Estimates for ideal, clean interfaces

1. Cc Cu2GeSe3 (010) with a P-4m2 CdZnTe2 (100) [zincblende (110)] overlayer: ML-r²SCAN+rVV10 work of separation 0.33 J m-2
2. R-3m Ba3V2O8 (01-15) with an I4/m CsAgO (110) overlayer: ML-r²SCAN+rVV10 work of separation 0.46 J m-2